ML estimates for real and hypothetical materials (not calculations).

ML-r²SCAN predicts that amorphous SiO2/HfO2 with an oxide layer of 50% C and 50% Sc (remark: a learned potential made the glass; this method failed a lab check; the HfO2 is largely crystalline) has a ΔV_T of -0.308 V.